Estimates, from a fitted model

Al0.8Co6.32Mo0.22W0.66 (room temperature) — ML-estimated modulus of rigidity: 95 gigapascals
The ML-estimated isotropic shear modulus shown by Tb2I3N3 is 16.4 GPa.
Table 1. Selected properties of Ga0.8Sn6.1304Ge0.1896W0.88. ML-estimated shear modulus: 31.1 GPa
Importantly, the ML-estimated rigidity of KDy2MgS2Br5 is 14 GPa.
MgSb [Pbca]? ML-estimated shear modulus is 20.6 GPa.